Values estimated by a neural network for possibly hypothetical materials (not simulated directly)

Within ML-r²SCAN+rVV10, LiAgGa2Te4 (space group I-4) is found to have a predicted minimum direct band gap with spin-orbit coupling of 1.32 eV.
Within ML-r2SCAN, K4TaSe6 (space group P2_1/c) is found to have a predicted minimum direct band gap with spin-orbit coupling of 1.46 eV.
Cu3TaSe3S (space group R3m) was studied in ML-r²SCAN+rVV10, where its predicted minimum direct band gap with spin-orbit coupling equals 2.26 eV.
Within ML-HSE06, RbCrUO6(NO3) (space group P21/c) is found to have a predicted minimum direct band gap with spin-orbit coupling of 3.77 eV.
Within ML-HSE06, Cs2TcBrCl5 (space group I4mm) is found to have a predicted minimum direct band gap with spin-orbit coupling of 3.09 eV.
Sr3BaPb2O6 (space group P-3m1) was studied in ML-HSE06, where its predicted minimum direct band gap with spin-orbit coupling equals 3.57 eV.
Within ML-r2SCAN, HfZrPd4O12 (space group P-31m) is found to have a predicted minimum direct band gap with spin-orbit coupling of 1.50 eV.
Within ML-GW (G0W0@r²SCAN), CdMoF6 (space group R-3) is found to have a predicted minimum direct band gap with spin-orbit coupling of 4.07 eV.